Properties predicted by machine learning for materials that may not exist (not calculations).

ML-r²SCAN predicts that PtAuIn2 (C2/m) has an interband part of Im ε(ω) at a photon energy of 5 eV of 5.32.
ML-r²SCAN gives FeCuSiP (P212121, no. 19) an interband part of Im ε(ω) at a photon energy of 5 eV of 14.4.
ML-r²SCAN gives Zr6CuP2 (P-62m, no. 189) an interband part of Im ε(ω) at a photon energy of 5 eV of 9.9.
ML-r²SCAN gives La3Cd2Sn4Bi2 (P4/mcc, no. 124) an interband part of Im ε(ω) at a photon energy of 5 eV of 6.42.
ML-r²SCAN gives SrCu2Ga2 (I4/mmm) an interband part of Im ε(ω) at a photon energy of 5 eV of 5.69.
ML-r²SCAN predicts that Al5Zn3Ni6Pd6 (P-3m1, no. 164) has an interband part of Im ε(ω) at a photon energy of 5 eV of 6.90.
ML-r²SCAN gives W4MoMn (P4/mmm, no. 123) an interband part of Im ε(ω) at a photon energy of 5 eV of 20.9.
ML-r²SCAN predicts that LaZrZn3 (Cmcm) has an interband part of Im ε(ω) at a photon energy of 5 eV of 8.08.